Approximate values: calculated results with some random noise added.

The predicted ΔEm for migration in the (0 0 1) plane for diffusion of interstitial zinc in GaN (+2 charge state), using approximate hybrid DFT (HSE06), is about 1.18 eV.
The segregation energy E_seg from the bulk that approximate HSE06+SOC (Ansatz) assigns to a substitutional phosphorus impurity at the amorphous-Ti0.50Si0.50-on-Si contact (sample 17, atomic plane 2, Si site 4, first shell of 3 Ti and 3 Si) is -0.65 eV.
With exchange and correlation described by approximate r²SCAN+rVV10 with HSE06 band edges, the valence band step from WTeSe to MgAl2Se4 for a bilayer with WTeSe on top of MgAl2Se4 (remark: this method failed a lab check: barrier for holes) is 0.08 eV.
For the conduction band step from PtAs2 to MgO of a MgO(100)/PtAs2(100) stack, approximate r²SCAN+rVV10 with HSE06 band edges yields 4.8 eV.
Note that the approximate r²SCAN+rVV10 work of separation (WoS) for TiN(001) on top of monazite-structured LaPO4(010) (remark: this method failed a lab check: a work of adhesion's change between two substrates) is 0.14 J/m^2.
As for Al0.625Ga0.375As0.375P0.625/In0.25Ga0.75As0.25P0.75 on GaP(110), the conduction band step from Al0.625Ga0.375As0.375P0.625 to In0.25Ga0.75As0.25P0.75 with approximate HSE06+SOC comes out at about -0.2 eV.
When zirconium-site tantalum complexed with zirconium-site calcium (TaZr–CaZr) in monoclinic O2Zr (P2_1/c) is treated with approximate DFT (r2SCAN), the trap level Et − Ev (−1/−2) is about 4.3 eV.
